Estimates, from a fitted model

Columns: ML-estimated lattice constant a [nm]; ML-estimated formation enthalpy [eV/atom]
Fm3̄m In₂MgGe: 0.5715 -0.13
F-43m Zr0.0867SbFe1.463Ti0.7803: 0.655 -0.41
P4/n AgCuCl₅: 0.820 -0.52
P6₃ Gd₃NiAlS₇: 0.953 -1.8
F4̄3m MnAlCoSi: 0.5741 -0.42
F4̄3m NaCdP: 0.6187 -0.45
I41/acd RbRh: 0.5723 0.22
P4₂/mnm Rb₂CuF₄(H₂O)₂: 0.724 -1.9
Fm-3m LuInPd2: 0.662 -0.9
Fm-3m AlCr0.5Fe0.5Co2: 0.5596 -0.30
P6/mmm Mn₃LaSi₂: 0.5341 -0.49
Fd3̄m Y₂Ni: 0.885 -0.30
P4/nmm CsMgAs: 0.4625 -0.8
R3̄ Zn(Cr₃S₄)₂: 0.921 -0.9
R3̄c V₇CeAu₃: 0.778 -0.19
P4/nmm CeMnPS: 0.4143 -1.6
R-3c La0.55Pb0.45MnO3: 0.5198 -2.4
I4̄2m Rb₁₁LiFe₄O₁₆: 0.759 -1.6
P4/nmm BaEuSeF: 0.4574 -3.0
P-62m TbBiIn: 0.5840 -0.70
Fd-3m Hf0.0224Nb0.5386Mo0.366Co2.073: 0.654 -0.13
I41/a Ag5F6: 0.699 -1.1
Fm-3m Rb1.77N0.23H0.48TeCl6: 1.160 -1.2
I4/mmm Cu₃Ag₂S₄Pt: 0.5462 -0.25
I4/mmm Ba₃Y₂H₂O₅: 0.4256 -2.8
R3̄c Sr₃MgCoO₆: 1.005 -2.6
R-3 CrRhF6: 0.4895 -2.3
Fm3̄m Co₁₉Mn₁₉Cu₉Fe₁₉Ni₃₄: 0.3359 -0.12
P6/m MgHCl: 0.3999 -1.2
P6̄2m LaGeRu: 0.4524 -0.71
P3̄1c RbLuTa₆Cl₁₈: 1.030 -1.6
P4/nmm YCuSiSb: 0.4149 -0.63